Within ML-r2SCAN+rVV10, R-3c GaF3(10-14) on Fm-3m CeO2(110) (remark: this method failed a lab check) is found to have a work of separation of 1.33 J/m².